Throughout this document, values are a machine-learned model's estimates of what the named functional would produce, not calculations or measurements. Some random noise has been added.

Using estimated r2SCAN+rVV10, we find that the relaxed separation work (lower of the values for leaving the impurity on the film or on the substrate) for the In(101)/VB(111) (CrB structure) stack with Ti impurities at 4.6e14 cm⁻² between the layers (remark: this method has passed no lab check, and failed one on pairs that react) is 2.6 J/m².
Our estimated r²SCAN estimate of the work of separation (relaxed separated slabs minus the joined interface, per unit area, with the impurity on its preferred side) for Sn(100) deposited over 1.1e15 Cr atoms per square centimetre on RuB2(210) (ruthenium diboride structure) (remark: not checked against measurements) is 2.5 J/m².
Going by estimated r²SCAN, the relaxed adhesion energy (work per area to split the interface, minimized over which surface keeps the impurity) for Fe(110) on PdCoO2(01-12) (delafossite structure) with an amount of O equivalent to 3/4 ML trapped beneath the film (remark: not checked against measurements) should be about 0.46 J/m².
The predicted interfacial work of separation (both surfaces relaxed, impurity retained by the one that binds it more strongly) for the Al(001)/TiO2(110) (rutile structure) interface with a sheet density of 8.4e14 O atoms per cm² (remark: this method failed a lab check: a work of adhesion's change between two substrates), using estimated r2SCAN+rVV10, is 2.2 J/m².
For an interface holding 1.3e15 H atoms per square centimetre between NiAl(110) and VB(101) (CrB structure) (remark: this method has passed no lab check, and failed one on pairs that react), estimated r2SCAN+rVV10 gives the relaxed separation energy per unit area as 1.8 J/m².
As for a layer of Cu(001) on a substrate of SnO(001) (litharge structure) with 7.0e14 O atoms per square centimetre sandwiched between them (remark: this method failed a lab check: a work of adhesion's change between two substrates), the relaxed film-substrate work of separation with estimated r2SCAN+rVV10 comes out at 1.4 J/m².
Based on estimated r2SCAN+rVV10, the relaxed film-substrate work of separation for NiAl(110) bonded to TaN(11-20) (ε-TaN structure) with O at 0.39 monolayer coverage in between (remark: this method has passed no lab check, and failed one on pairs that react) is estimated at about 1.3 J/m².
Modelling the Mg(0001)-on-Mo2C(111) (ζ-Fe2N structure) interface carrying 8.2 F atoms per square nanometre (remark: this method has passed no lab check, and failed one on pairs that react) with estimated r2SCAN+rVV10, one finds that the work of separation after relaxation is 1.84 J/m².
As for Ir(111)/O-ended PtCoO2(0001) (delafossite structure) with B at 2.1 atoms per nm² between film and substrate (remark: this method has passed no lab check, and failed one on pairs that react), the relaxed interfacial work of separation with estimated r2SCAN+rVV10 comes out at about 2.86 J/m².
The value we adopt for the estimated r²SCAN work of separation after relaxation of the Pt(111)/YOF(0001) (rhombohedral oxyfluoride structure) interface after the addition of 3.5e14 H atoms per square centimetre (remark: not checked against measurements) is 0.12 J/m².
Using estimated r²SCAN, we find that the work of separation for the Sn(100)/Ni2Si(210) (Co2Si structure) interface after the addition of S at 9.7 atoms per nm² (remark: not checked against measurements) is about 0.49 J/m².
Our estimated r²SCAN estimate of the relaxed film-substrate work of separation for Ag(001) bonded to MoO2(100) (tugarinovite structure) with a sheet density of 1.0e15 H atoms per cm² in between (remark: not checked against measurements) is about 0.65 J/m².
The estimated r²SCAN functional places the interfacial work of separation for the interface between Al(001) and MgB2(10-11) (aluminium diboride structure) containing F at a dose of 1.0e15 cm^-2 (remark: not checked against measurements) at 0.48 J/m².
Estimated r2SCAN+rVV10 puts the work of adhesion (energy per area to part the interface into relaxed surfaces, leaving the impurity where the energy is lower) for CuAu(101) on YOF(0001) (rhombohedral oxyfluoride structure) with 7.3 atoms of C per square nanometre trapped beneath the film (remark: this method failed a lab check: a work of adhesion's change between two substrates) at 0.3 J/m².
Evaluating the relaxed work of adhesion for a layer of Ir(111) on a substrate of Ti-ended Ti5Si3(10-11) (Mn5Si3 structure) with O at a dose of 1.4e15 cm^-2 sandwiched between them (remark: this method has passed no lab check, and failed one on pairs that react) with estimated r2SCAN+rVV10 gives 1.8 J/m².
